compound	space group	functional	result
zirconium tin technetium oxide Zr7Sn16TcO48	P-31m	ML-r2SCAN, quasi-harmonic to first order	mean linear thermal expansion at 300 K by r2SCAN 4.3 10⁻⁶/K
titanium gallium carbide Ti2GaC	P6_3/mmc	ML-r2SCAN, quasi-harmonic to first order	mean linear thermal expansion at 300 K by r2SCAN 7.3 10⁻⁶/K
lutetium niobium oxide LuNbO4	C2/c	ML-r2SCAN meta-GGA	mean linear thermal expansion at 300 K 9.4 ppm/K
La2ThZr2Bi4 intermetallic	Cm	ML-r2SCAN, quasi-harmonic to first order	mean linear thermal expansion at 300 K by r2SCAN 10.1 10⁻⁶/K